Surrogate-model predictions

cubic GaN(110) covered by cubic Rb2S(110) | surrogate r²SCAN+rVV10 | work of interfacial separation: 0.9 J/m^2
Cu(001) on MoSi2(101) | surrogate r²SCAN+rVV10 (remark: this method has passed no lab check, and failed one on pairs that react) | work of separation (WoS): 3.3 J/m^2
Cu(001) on LaScO3(100) | surrogate r²SCAN+rVV10 (remark: this method failed a lab check: a work of adhesion's change between two substrates) | work of separation (WoS): 1.2 J/m^2
hexagonal PtSb(10-10) covered by trigonal Ni2In3(01-11) | surrogate r²SCAN+rVV10 | work of interfacial separation: 1.6 J/m^2
P63/mcm Y5Ge3(10-10) on Pm-3m TiRe(110) | surrogate r²SCAN+rVV10 | work of interfacial separation: 3.7 J/m^2
cubic GaP(110) covered by orthorhombic ZrGe2(010) | surrogate r²SCAN+rVV10 (remark: this method failed a lab check: work of separation) | work of interfacial separation: 1.9 J/m^2
orthorhombic Rb2P3(111) covered by rhombohedral NaYS2(0001) | surrogate r²SCAN+rVV10 | work of interfacial separation: 0.5 J/m^2
rhombohedral CdCl2(0001) covered by monoclinic Gd3BiO3(001) | surrogate r²SCAN+rVV10 | work of interfacial separation: 0.5 J/m^2